Estimates, from a fitted model

Columns: ML-estimated bandgap [electron volts]; ML-estimated Debye characteristic temperature [K]
Ni0.9Cu0.1BiO3 = 1.23 350
CLLC = 7.42 190
FeSb2O6 (Pbcn, #60) = 1.29 500
AlInSe3 = 2.33 210
Cd3As0.66P1.34 (P42/nmc, #137) = 0.35 210
Ag2SeGeS2 = 1.72 190
In5RbTe6 = 0.99 140
TeBiSO = 0.77 170
Tl4Cu9Sb4Se12 = 1.01 170
Ge0.25Ca0.75Se (Pnma, #62) = 2.17 280
Cs2Ba0.06Zn0.94Sn2Se6 = 2.05 150
Rb9Bi13Te24 = 0.51 150
Cu2.03Zn1.04Ge0.66As0.31Te0.08S3.92 = 1.90 330
Pb0.78Ba0.22TiO3 = 3.44 340
Cs2Na5Nb7Se4O29 = 3.66 350
Cd0.62Hg0.38Te = 0.59 150
ZnLa2Se4 = 1.99 230
In3Te2Se = 0.53 170
Mo0.2W0.8S2 = 2.08 270
Ba3Tb1.6Sm0.4P4S16 = 3.26 240
LaAgHg4Te3Se3 = 0.90 150
Cs9S24B13 = 3.54 170
Na2FeGe3Se8 = 1.86 180
TlLaS3 = 2.01 210
PBi(TeO4)2 (P21/c, #14) = 3.51 280
CsLaSe2 = 3.20 190
K0.01Na0.49Eu1.75GeO4 = 2.47 340
BaNd4Hf4O15 = 5.17 440
Cd2InSbSe5 = 1.66 180
CeTl2P2O7 = 2.94 270
Tl2In2TeS3 = 1.91 160
MoS1.81Se0.19 = 1.80 320